KNiCoSe2 [C222], neutral Se vacancy, Se-rich | ML-r2SCAN+rVV10 | ΔEf 3.18 eV
orthorhombic NiSi (001)/rhombohedral CuAlO2 (01-12) interface | ML-r2SCAN+rVV10 with HSE06 band edges (remark: this method failed a lab check) | ΦBn 1.42 eV
Br2F4Rb2Ti [C2/m] | ML-r2SCAN+rVV10 | electron effective mass m* 17.5 mₑ
V(110) on YPO4(100) (zircon structure) | ML-r2SCAN+rVV10 with HSE06 band edges | ΦBn 3.11 eV
BeLi2N8Si3W2 [P21] | ML-DFT-HSE06 | estimated band gap 2.60 eV
amorphous In62Bi32Sr6 oxide | ML-DFT-r2SCAN (remark: a learned potential made the glass) | zero-frequency dielectric constant 19.2
glassy Zr16.5La9.9Y5.5Al4.8O63.3 | ML-r2SCAN+rVV10 (remark: a learned potential made the glass) | density ρ 5.43 g/cm^3
amorphous Zr63Si20B17 oxynitride with 12% N | ML-DFT-r2SCAN (remark: a learned potential made the glass) | zero-frequency dielectric constant 16.2
Pt2SbTb5 [I4/mcm], (001) surface plane | ML-DFT-r2SCAN | E_vac − EF 3.76 eV
Ge4Pb13Sc3 [Pmma] | ML-DFT-r2SCAN | estimated band gap 0.00 eV
CdAsSe3 bilayer | ML-r2SCAN+rVV10 (remark: this method failed a lab check) | work of separation 0.266 J/m2
K0.5Ag0.5TaO3/NaSbO3 heterojunction on Ba0.5Ca0.5HfO3(001) | an ML model of a dielectric-dependent hybrid+SOC (remark: this method failed a lab check) | valence band offset (first layer relative to the second layer) 0.54 eV
CuPt4 [C2/m] | ML-DFT-r2SCAN | ΔHf -0.06 eV per atom
La2Au [Pnma], (112) surface | ML-DFT-r2SCAN | surface energy σ 0.86 J/m2
Al0.875Ga0.125As/Si0.15625Ge0.84375 heterojunction on Si(001) | ML-HSE06+SOC (remark: this method failed a lab check) | valence band offset (first layer relative to the second layer) -0.98 eV
Ge covered by amorphous B0.6In0.4O1.5 | ML-r2SCAN with hybrid band edges (remark: a learned potential made the glass; this method failed a lab check) | conduction band offset (insulator relative to the semiconductor) 1.20 eV
O6Se2Ti [P21/c], Ta_Ti | ML-r2SCAN with HSE06 band edges (remark: further charges may be stable) | acceptor ionization energy (−1/0) 3.52 eV
YGa0.75Sc0.25O3/LaAl0.75Ga0.25O3 heterojunction on YGa0.75Sc0.25O3(001) | an ML model of a dielectric-dependent hybrid+SOC (remark: this method failed a lab check) | valence band offset (first layer relative to the second layer) -0.16 eV
BaS2SeZr [P4/mmm] | ML-r2SCAN+rVV10 | estimated band gap 0.60 eV
AlCdNO [Pca21], Sm_Cd | ML-r2SCAN with HSE06 band edges (remark: further charges may be stable; 4f levels left out) | (0/+1) level relative to the valence band maximum 2.32 eV
Fm-3m HfC(100) on Fm-3m PbO(100) | ML-r2SCAN+rVV10 (remark: this method failed a lab check) | work of separation 0.88 J/m2
Li31MnO8SeCl15 [P4mm] | ML-DFT-r2SCAN | ΔHf -1.99 eV per atom
O3PtSr [Pbcm], (001) surface plane, from the bulk band edges | ML-DFT-HSE06 | ionization energy 6.11 eV
glassy Si28.4Al4.8Ca1.4O65.4 | ML-r2SCAN with HSE06's shift (remark: a learned potential made the glass; this method failed a lab check) | estimated optical gap E_opt from Tauc extrapolation 7.17 eV